# Values estimated by a neural network for possibly hypothetical materials

At the ML-r2SCAN+rVV10 level, a film of HgF2(100) (Fm-3m) on ScN(100) (Fm-3m) (remark: this method failed a lab check) shows a work of separation of 2.18 J/m².
According to ML-r2SCAN+rVV10, a film of CuAlS2(110) (I-42d) on SrZn2As2(0001) (P-3m1) (remark: this method failed a lab check) has a work of separation of 0.72 J/m².
At the ML-r2SCAN+rVV10 level, a film of Li(110) (Im-3m) on CaAg(010) (Cmcm) (remark: this method failed a lab check) shows a work of separation of 1.00 J/m².
According to ML-r2SCAN+rVV10, a film of FeCo(110) (Pm-3m) on BN(100) (F-43m), lattice match 2 (remark: this method failed a lab check) has a work of separation of 3.51 J/m².
At the ML-r2SCAN+rVV10 level, a film of HfB2(10-11) (P6/mmm) on BaAgSb(10-12) (P6_3/mmc) (remark: this method failed a lab check) shows a work of separation of 1.63 J/m².
At the ML-r2SCAN+rVV10 level, a film of BiOI(001) (P4/nmm) on Cs2O(0001) (R-3m) (remark: this method failed a lab check) shows a work of separation of 0.36 J/m².
At the ML-r2SCAN+rVV10 level, a film of LiPd(10-10) (P-6m2) on Cu2O(111) (Pn-3m) (remark: this method failed a lab check) shows a work of separation of 2.37 J/m².
According to ML-r2SCAN+rVV10, a film of InSe(0001) (P6_3/mmc) on Si(111) (Fd-3m) (remark: this method failed a lab check) has a work of separation of 1.01 J/m².